(001) PbTe$_{2}$(AsO$_{4}$)$_{2}$(OH)$_{2}$ surface (C2/m, No. 12), from the bulk band edges | ML-HSE | valence band maximum below the vacuum level: 6.95 eV
(110) Ra$_{3}$LiNb$_{3}$Si$_{3}$O$_{17}$ surface (Pm$\bar{3}$m, No. 221), from the bulk band edges | ML-r²SCAN | valence band maximum below the vacuum level: 6.53 eV